# Machine-learning estimates for known or invented materials (not first-principles results)

Ag3NbS4 in I-43m
functional: ML-r2SCAN+rVV10 and r2SCAN
strongest infrared line: 399 cm-1

monoclinic Zn6As4P2O21 in No. 12
functional: ML-r2SCAN meta-GGA
strongest infrared line: 942 cm-1

tetragonal C4H2P2OCl4 in No. 113
functional: ML-r2SCAN meta-GGA
strongest infrared line: 1019 cm-1

monoclinic Rb2SiTeSe2 in No. 12
functional: ML-r2SCAN+rVV10 and r2SCAN
strongest infrared line: 424 cm-1